Estimates, from a fitted model

# ML-estimated volume per atom [Å³ per atom]; ML-estimated CTE [ppm/K]
YH7C4SBr2O2 = 13.92, 25.4
MnBi4S6.97O0.03 = 24.4, 13.7
Bi6Pb8OF32 = 15.63, 22.0
K2MoBr4O14 = 16.03, 40.5
SrSO3 = 14.30, 18.6
SnH10Ge4NO2 = 13.31, 20.9
Na2PdF6 = 12.99, 28.5
Cr2SiH4S6 = 16.66, 15.1
Ni0.27Zn0.73Fe2O4 = 10.56, 8.9
Li4P4H7Ru2O18 = 9.67, 14.3
Ba2CoO3F = 16.45, 14.2
Na3Ca3GaSb4 = 29.3, 19.9
As4H4NClO6 = 13.14, 23.3
ScAsO4 = 11.30, 6.1
BaSi4Ag9 [I4/mcm] = 18.32, 17.9
V2CuP2H8O14 = 9.65, 12.8
DyH3Br4O10 = 14.28, 32.1
C2ClLi6NO4Se2 [P2_1/c] = 14.65, 23.8
EuSrVMoO6 = 12.25, 9.8
FeSr2H6O6 = 9.61, 17.4
CuTl2I4 = 36.9, 27.0
ZnGa3P3 = 19.79, 8.4
Fe5PbSe6O24 = 13.60, 11.3
Pd2FeAs2 = 15.29, 14.4
SmSiPd = 19.82, 11.6
Zn4GeO6 = 12.07, 4.7
KFeO = 19.39, 23.8
SrEr2S4 = 23.9, 11.5
SrCaPO4F [P21/c] = 13.04, 13.7
BaOs2Ge2 = 20.9, 9.3
K2NbH3O2 [Pna21] = 15.27, 24.0
Cs3GdW3S12 = 29.4, 20.1